According to ML-r2SCAN, a (101̄0) slab of ordered V₂Ge₀.₅Si₀.₅N (#187) has a work function of 3.82 eV. According to ML-r2SCAN, a (101) slab of YAu₂ (#139) has a work function of 4.52 eV.